ML estimates for possibly hypothetical materials

At the ML-DFT-r2SCAN level, Pm2Au5 (#72) shows a plasma frequency ωp of 3.74 eV.
According to ML-DFT-r2SCAN, BaZnGa11Cu13 (#146) has an unscreened plasma frequency ωp from the r²SCAN functional of 4.25 eV.
At the ML-DFT-r2SCAN level, TiPt3Al (#15) shows a plasma frequency ωp of 3.48 eV.
At the ML-DFT-r2SCAN level, Sr4Pt4Si (P42/n) shows a plasma frequency ωp of 2.47 eV.
According to ML-DFT-r2SCAN, Mg15MnSb3Au18 (#6) has a plasma frequency ωp of 4.55 eV.
According to ML-DFT-r2SCAN, Mg3ScTe4 (#65) has a plasma frequency ωp of 2.88 eV.
At the ML-DFT-r2SCAN level, Sr2Zn5CdPd5 (#59) shows a plasma frequency ωp of 4.50 eV.
According to ML-r2SCAN+rVV10, NdAlBi2 (#143) has a plasma frequency ωp of 1.51 eV.